Estimates, from a fitted model

ML-estimated highest zone-center phonon frequency [cm⁻¹]:
Cs2Sn0.96In0.04I5.89: 171
LiBr0.3Cl0.7: 228
Li4ZnP2: 474
Sr3Gd2Ta2S3O17: 1069
RhOF: 639
Cs4Fe3P3S11: 590
Mo0.95Ti0.05Se1.82Te0.16: 368
Al0.096B0.024Ga0.38In0.5P (#216): 475